These notes report only estimates from a machine-learned model of what the named methods would give, not calculations or measurements. Some random noise has been added.

Using ML-estimated r2SCAN, we find that the bulk-to-interface segregation energy for an interstitial Fe atom at the interface of TaNi2 (relaxed from COD 1522278) on Ge(111) (remark: an idealized interface) is -2.3 eV.
The ML-estimated r2SCAN dopant segregation energy (best interface site relative to the semiconductor interior, negative if the interface is preferred) for the B interstitial at the Si(110) face beneath a layer of WN (remark: an idealized interface) is -3.8 eV.
For substitutional As at the interface that Si(110) forms with Ni3B (remark: an idealized interface), the ML-estimated r2SCAN interfacial segregation energy (energy at the preferred interface site, taking the semiconductor interior as zero) is -0.78 eV.
Estimated bulk-to-interface transfer energy (dopant energy at the best interface site minus that in the semiconductor) for an extra Al atom between lattice sites at the boundary between Si(111) and a film of Gd5Si3 (remark: an idealized interface) (ML-estimated r2SCAN): -3.0 eV.
Note that the ML-estimated r2SCAN interfacial segregation energy (energy at the preferred interface site, taking the semiconductor interior as zero) for the H_i defect where Zr5Pb3 (relaxed from COD 1522609) meets Si(001) (remark: an idealized interface) is -1.28 eV.
The interface segregation energy (lowest-energy interface site minus semiconductor bulk site) that ML-estimated r2SCAN assigns to substitutional Mg on the Si site at the Zn/Si(001) interface (remark: an idealized interface) is -2.70 eV.
If ML-estimated r2SCAN is used for interstitial Ni placed at the IrO2-on-Si(110) interface (remark: an idealized interface), the resulting dopant segregation energy is about -1.1 eV.
Modelling Zn at a site normally held by Ge placed at the Pt3Si (cementite type)-on-Ge(001) interface (remark: an idealized interface) with ML-estimated r2SCAN, one finds that the segregation energy (minimum dopant energy over interface sites minus its energy within the semiconductor) is -0.90 eV.
ML-estimated r2SCAN predicts the dopant segregation energy (best interface site relative to the semiconductor interior, negative if the interface is preferred) for the S_Si substitutional defect at the plane of contact between Sc3Si5 (AlB2 type with ordered vacancies) and SiGe(110) (remark: an idealized interface) to be about -3.20 eV.
[ML-estimated r2SCAN] The dopant segregation energy for the Al interstitial at the interface between Yb3Ge5 and SiGe(001) (remark: an idealized interface) is about -3.1 eV.
With ML-estimated r2SCAN, the solute segregation energy (energy with the dopant at its preferred interface site less that with it in the semiconductor) for Ga on a host lattice site at the interface of ErSi on Ge(001) (remark: an idealized interface) is -0.8 eV.
Estimated dopant segregation energy for the Ti3Sb/Si(001) heterointerface hosting Ag at an interstitial site (remark: an idealized interface) (ML-estimated r2SCAN): about -1.69 eV.
When the Ti (hcp)/Si(001) heterointerface hosting interstitial Pd (remark: an idealized interface) is treated with ML-estimated r2SCAN, the bulk-to-interface transfer energy (dopant energy at the best interface site minus that in the semiconductor) is -2.3 eV.
Entry for the F interstitial placed at the YGe-on-Si(111) interface (remark: an idealized interface): ML-estimated r2SCAN dopant segregation energy (positive if the dopant prefers the semiconductor interior to every interface site) = -1.92 eV.
Method: ML-estimated r2SCAN; property: segregation energy (final minus initial energy as the dopant leaves the semiconductor interior for the best interface site); structure: a single In atom replacing Si at the interface of HfSiO4 on Si(001) (remark: an idealized interface; a learned potential made the glass); value: about -0.19 eV.
With ML-estimated r2SCAN, the best-site segregation energy for P on a host lattice site in the interfacial region of MoSi2/Ge(001) (remark: an idealized interface) is -1.6 eV.
Using ML-estimated r2SCAN, we find that the segregation energy per atom (most stable interface position minus a position inside the semiconductor) for Ni3Si (Cu3Au type) on Ge(001) with Sn on the Ge sublattice at the interface (remark: an idealized interface) is about -0.1 eV.
System: one Al atom in place of a host Si atom at the plane of contact between TaB and Si(110) (remark: an idealized interface); functional: ML-estimated r2SCAN; segregation energy per dopant atom: -1.39 eV.
